Estimated by a model fitted to DFT

diamond cubic Si (Fd-3m), nearest-neighbor pair of Au on the Si site and Au substituting for Si | estimated HSE06 (remark: shallow levels aren't counted) | ε(+1/0) − E_V 0.07 eV
monoclinic HfO2, C on Hf's site next to In on Hf's site | estimated HSE06 (remark: shallow levels aren't counted) | CBM-referenced depth of ε(-1/-3) 1.3 eV
zinc-blende ZnSe (F-43m), Ti on the Zn sublattice in the first coordination shell of a single Mg atom replacing Zn | surrogate HSE06 | binding energy for all-neutral constituents 0.08 eV
4H-SiC, Mg atom occupying a Si site beside Ga on the C site | ML-HSE06 (remark: shallow levels aren't counted) | thermodynamic +1/0 level above the valence band 0.73 eV
CuAu-I ordered InGaAs2, copper at a gallium site next to niobium on the indium site, an ordered alloy | ML-HSE06 | Fermi-level-dependent binding energy at the conduction band's bottom 0.46 eV
beta-Ga2O3 (C2/m), Li_Ga substitutional defect and an interstitial C atom on neighbouring sites | surrogate HSE06 | binding energy (positive if they attract) (between neutral defects) 5.69 eV
Cu2O, Be on interstitial sites in the +2 charge state, cuprite | ML-estimated r2SCAN | kinetic barrier to long-range diffusion 0.59 eV
bulk hexagonal BN, Zr at a site normally held by B immediately neighbouring substitutional Cl on the N site | ML-HSE06 | binding energy for all-neutral constituents 2.36 eV
beta-Si3N4 (P63/m), Si on N's site next to Te on N's site | ML-HSE06 (remark: shallow levels aren't counted) | thermodynamic +2/0 level above the valence band 2.7 eV
zinc-blende AlAs (F-43m), nearest-neighbour configuration of Be on the Al sublattice and Sn at a site normally held by Al | ML-estimated HSE06 | binding energy, neutral complex from neutral partners 2.48 eV
hexagonal La2O3, Mo substituting for La as a nearest neighbour of one Mg atom in place of a host La atom | surrogate HSE06 | binding energy, neutral complex from neutral partners 3.41 eV
bulk 2H-WSe2, complex of a single N atom replacing Se and substitutional Sr on the W site at nearest-neighbour separation | ML-predicted HSE06 (remark: shallow levels aren't counted) | transition level for -1/-2 relative to the VBM 0.9 eV